Estimates, from a fitted model

Columns: ML-estimated dielectric constant; ML-estimated dielectric constant ε_∞
Cd0.9Zn0.1As2, 16.9 11.1
Er0.4Fe1.6GeO4, 11.5 3.87
PbMn0.26Ti0.74O3, 133 6.2